Task: estimate the ML-DFT (r2SCAN) result for CaLa2Al9 (R-3m).
Answer: product of electrical resistivity ρ and carrier mean free path λ 19.8 ×10⁻¹⁶ Ω m²

Task: estimate the ML-DFT (r2SCAN) result for RuZn3In2 (P6/mmm, hexagonal).
Answer: product of electrical resistivity ρ and carrier mean free path λ 15.3 ×10⁻¹⁶ Ω m²

Q: What does ML-DFT (r2SCAN) give for Cr7Zn (I4/mmm, tetragonal)?
A: The product of electrical resistivity ρ and carrier mean free path λ is 65 ×10⁻¹⁶ Ω m².

Q: What does ML-DFT (r2SCAN) give for Ag6PtMo (Pm-3, cubic)?
A: The product of electrical resistivity ρ and carrier mean free path λ is 19.5 ×10⁻¹⁶ Ω m².